Machine-learning estimates (not first-principles results)

[ML-r²SCAN+rVV10 with HSE06 band edges] orthorhombic P2O5 (100)/cubic HfO2 (110) stack: band offset VBM(P2O5) − VBM(HfO2) = -5.05 eV
[ML-r²SCAN] In5B6 (C2/m, no. 12): shear modulus = 32.8 GPa
[ML-r²SCAN] Y2VO4(AsO4) (I-4m2, no. 119) (remark: without LO-TO splitting): highest phonon wavenumber at q = 0 (without LO–TO splitting) = 921 cm-1
[ML-r²SCAN+rVV10] BaBAuBiSb (P21/m): estimated band gap = 0.00 eV
[ML-r²SCAN with HSE06 band edges] chalcopyrite magnesium germanium arsenide, tin substitutional on arsenic (SnAs), in the growth that favours it most (remark: further charges may be stable): defect formation energy at mid-gap = 1.64 eV
[ML-r²SCAN+rVV10] Ca2WO5 (100) (C2/m, no. 12): surface energy = 0.62 J/m2
[ML-r²SCAN with HSE06 band edges] WRh3/AlN (10-10) contact (remark: this method failed a lab check): electron injection barrier = 3.04 eV
[ML-r²SCAN+rVV10] melt-quenched amorphous lanthanum aluminum oxynitride (La0.76Al0.24O0.879N0.414) (remark: a learned potential made the glass): Young's modulus E = 81 GPa
[ML-r²SCAN+rVV10] lithium indium tungstate (LiInW2O8) (P2/c, no. 13): shear modulus = 50 GPa
[ML-r²SCAN, quasi-harmonic to first order] ZnAl2 (P-3m1, no. 164): mean linear thermal expansion coefficient at 300 K from r2SCAN = 20.3 ppm/K
[ML-r²SCAN with HSE06 band edges] Hf2ON2 (I4/mmm, no. 139), iron substitutional on hafnium (FeHf), in the growth that favours it most (remark: further charges may be stable): defect formation energy at mid-gap = 3.61 eV
[ML-r²SCAN on a learned potential's paths] thallium manganese fluoride (TlMnF3) (Pm-3m, no. 221), thallium vacancy migration, ion charge: 1, path: the easiest: Em = 1.11 eV
[ML-r²SCAN+rVV10] K12Ba2H6S7 (R3): electron effective mass m* = 1.40 m_0
[ML-r²SCAN] Sr2HoTaO6 (Fm-3m): shear modulus = 83 GPa
[ML-r²SCAN+rVV10] melt-quenched amorphous indium gallium zinc oxide (Ga/(In+Ga+Zn) = 0.25, Zn/(In+Ga+Zn) = 0.14) (remark: a learned potential made the glass): Young's modulus E = 108 GPa
[ML-r²SCAN] Be3ZnSe2S2 (I-42d, no. 122), temperature: 300: mean κ_lat at 300 K with no phonon–isotope scattering (r2SCAN phonon BTE) = 28.1 W/m-K
[an ML model of a dielectric-dependent hybrid with spin–orbit coupling] BiYO3/SrHfO3 on La0.5Bi0.5Ga0.25Sc0.75O3(001) (remark: this method failed a lab check): band offset VBM(BiYO3) − VBM(SrHfO3) = 1.47 eV
[ML-r²SCAN] Co (P63/mmc), dilute Te solute: E_sol relative to the pure solute element = 1.51 eV
[ML-r²SCAN] Y2O3 (Pnma), (100) surface, from the bulk band edges: IP = 6.35 eV
[an ML model of a learned potential] melt-quenched amorphous Si0.48Zn0.27Sc0.17Ti0.08O1.65: volumetric mass density = 3.03 g/cc
[ML-HSE06 with spin–orbit coupling] In0.875Ga0.125As0.4375P0.5625/ZnSTe (56.25% Te) heterojunction, coherently strained to (110)-oriented Ge (remark: this method failed a lab check): band offset CBM(ZnS0.4375Te0.5625) − CBM(In0.875Ga0.125As0.4375P0.5625) = 0.74 eV
[ML-r²SCAN] Ca10Sc5Bi9 (20-1) (C2, no. 5): vacuum work function = 2.86 eV
[ML-r²SCAN] Fe4Co2B2Te (P4_2/mcm, no. 132): ħω_p = 3.08 eV
[ML-r²SCAN+rVV10] α-Ta (110)/tetragonal GeO2 (100) interface (remark: this method failed a lab check): work of separation = 4.10 J/m2